{"formula": "interface between amorphous GeTiO4 and single-layer tungsten disulfide", "xc": "ML-r2SCAN with hybrid band edges", "remark": "a learned potential made the glass; this method failed a lab check", "electron barrier [eV]": 0.55}
{"formula": "junction between InP1−xSbx (x = 0.75) and AlxGa1−xSb (x = 0.0625) on a (110) InP substrate", "xc": "ML-HSE06 + spin-orbit coupling", "remark": "this method failed a lab check", "electron barrier from the first layer into the second [eV]": 0.50}
{"formula": "junction between MgxZn1−xO (x = 0.3125) and InxAl1−xN (x = 0.3125) on a (0001) GaN substrate", "xc": "ML-HSE06 + spin-orbit coupling", "remark": "this method failed a lab check", "hole barrier from the first layer into the second [eV]": -0.15}
{"formula": "TaGeSe glass (atomic ratio Ta:Ge:Se = 31:25:44)", "xc": "ML-r2SCAN with HSE06's shift", "remark": "a learned potential made the glass; this method failed a lab check", "predicted Tauc gap [eV]": 1.87}